Estimates, from a fitted model

# ML-estimated band-gap energy [eV]; ML-estimated volume modulus [GPa]
CsAg is 2.3 8.7
AuPS [#29] is 1.3 42.6
NaAl2CuO4 is 3.7 143
Al2CoS4 is 2.0 67
Y0.07Te3Sb1.93 is 0.29 35.7
Yb4GdP3S15 is 2.4 46.0
SnS1.35Se0.65 is 1.8 32.2
Al0.99Ga0.01N is 6.1 211
AgIn2Te3H is 1.1 24.0
Zn2MoMnO7 is 2.6 83
Y(CuS)3 is 1.7 78
Mn0.01Ba1.99MgB2O6 is 6.1 88
BaAl2SnSe6 is 2.3 31.4
Sr12NdI19O4 is 4.6 23.4
HoCoAs2O8 is 3.0 102
CsOs2BiO6 is 0.33 136